Machine-learning estimates for possibly hypothetical materials

| crystal | symmetry | functional | electron effective mass [m₀] |
|---|---|---|---|
| Au1 O2 Th1 | P63/mmc | ML-DFT (r2SCAN) | 0.56 |
| Al10 Cs3 Ge30 P11 | P4/mbm | ML-r²SCAN+rVV10 | 0.39 |
| Ga1 O3 Sc1 | Imm2 | ML-r²SCAN+rVV10 | 0.44 |
| Dy1 O8 P2 Yb1 | I41/amd | ML-DFT (r2SCAN) | 42 |
| Ca3ScP3 | P21/c | ML-r²SCAN+rVV10 | 2.44 |
| Ag1 H1 Sr1 Te1 | P4/nmm | ML-r²SCAN+rVV10 | 0.265 |
| H4 K16 N3 P1 | P21/m | ML-r²SCAN+rVV10 | 0.42 |
| Hf1 O5 Y2 | P21/c | ML-DFT (r2SCAN) | 1.37 |
| Ga2 S2 Se1 Si1 | P-1 | ML-r²SCAN+rVV10 | 0.55 |
| CsNaTlAs | R3m | ML-r²SCAN+rVV10 | 0.41 |
| SrGd15Ru12O48 | P1 | ML-DFT (r2SCAN) | 8.1 |
| Ca2 F14 Mg1 Sn2 | R3 | ML-DFT (r2SCAN) | 0.78 |
| Ca3WSe6 | C2/m | ML-DFT (r2SCAN) | 0.58 |
| KAlTeSe | C2/c | ML-r²SCAN+rVV10 | 0.36 |
| Ba1 C2 Ni1 O6 | R-3 | ML-r²SCAN+U | 5.0 |
| Fr1 Sb2 | C2/m | ML-r²SCAN+rVV10 | 0.31 |